Fddd TiSi2(001) on P21/c HfO2(111) | ML-r²SCAN+rVV10 with HSE06 band edges (remark: this method failed a lab check) | electron barrier height: 1.43 eV
Fm-3m Ir2P(110) on R-3m Bi2Te2S(0001) | ML-r²SCAN+rVV10 with HSE06 band edges (remark: this method failed a lab check) | electron barrier height: -0.58 eV